At the ML-r2SCAN level, Tm4(Te4O10)(SO4)4 (P21/m) shows a formation energy of -2.09 eV/atom.
At the ML-r2SCAN+rVV10 with HSE06 band edges level, Mg(0001) on Sr-ended SrSnO3(010) (orthorhombic perovskite structure) shows an electron barrier of -0.12 eV.
At the ML-r2SCAN with HSE06 band edges level, a missing Si atom in BaCdSi2P4 (I-4) (in the growth environment that most promotes this defect) (remark: further charges may be stable) shows a formation energy with Fermi level in mid gap of 1.71 eV.
At the ML-HSE06 level, AsAu2SeS2 (P213) shows an estimated band gap of 0.15 eV.
According to ML-HSE06, La on O's site in SrO (Fm-3m) (remark: further charges may be stable) has a transition level above valence band (+1/0) of 3.55 eV.
At the ML-HSE06 level, Ba2CdTe2F2(112) surface (P-4m2) (from the bulk band edges) shows an ionization potential of 4.79 eV.
According to ML-r2SCAN, from the Fermi surface, Sc6InAg5S2 (R-3m) has a mean plasma frequency of 2.77 eV.
According to an ML model of a dielectric-dependent hybrid+SOC, the interface of β-(In0.125Ga0.875)2O3 with β-Al0.75In0.5Ga0.75O3, strained to β-Al1.25Ga0.75O3 (−201) (remark: this method failed a lab check) has an electron barrier from the first layer into the second of 0.20 eV.
At the ML-r2SCAN+rVV10 level, amorphous gallium niobium indium oxide (Nb/(Ga+Nb+In) = 0.26, In/(Ga+Nb+In) = 0.23) (remark: a learned potential made the glass) shows a Young's modulus of 98 GPa.
At the ML-RPBE level, Ti3GaC2 MAX phase(0001) surface shows an adsorption energy of H by RPBE of -1.22 eV.
According to ML-r2SCAN, the (10-1) surface of Pt2SiO6 (P21/c) has a surface energy of 1.58 J/m2.
At the ML-r2SCAN level, amorphous Si-Ti-O (cation ratio Si:Ti = 73:27) (remark: a learned potential made the glass) shows a formation energy of -2.94 eV/atom.
According to ML-r2SCAN+rVV10, bilayer AgGaP2Se6 (remark: this method failed a lab check) has a work of separation of 0.266 J/m².
At the ML-HSE06 level, Rb3NpRuPbO9(110) surface (Cmc21) (from the bulk band edges) shows an ionization potential of 5.28 eV.
According to ML-r2SCAN+U and HSE06, Fe15O16 (P1) has a static dielectric constant of 17.5.
According to ML-r2SCAN+rVV10, F-43m BeS(110) on Ibam Ba2ZnSb2(010) (remark: this method failed a lab check) has a work of separation of 0.45 J/m².